ML-r2SCAN with hybrid band edges predicts that a-Al₀.₇Ba₀.₃O₁.₃₅ in contact with Si (remark: a learned potential made the glass; this method failed a lab check) has a CBO (insulator minus the semiconductor) of 1.6 eV.